Estimates for ideal, clean interfaces

Calculations on tetragonal AgAlS2(110) on trigonal MgCl2(0001) with ML-estimated r2SCAN+rVV10 yield an ideal work of separation of 0.17 J m⁻². Calculations on cubic Bi12GeO20(100) on orthorhombic K2PtS2(001) with ML-estimated r2SCAN+rVV10 yield an ideal work of separation of 0.53 J m⁻². With ML-estimated r2SCAN+rVV10, we obtain for orthorhombic CoGe2(110) on tetragonal CoF2(101) (remark: this method failed a lab check: work of separation) an ideal work of separation of 0.82 J m⁻². With ML-estimated r2SCAN+rVV10, we obtain for tetragonal InGaAs2(100) [zincblende (110)] on tetragonal Rb2CaH4(001) an ideal work of separation of 0.28 J m⁻².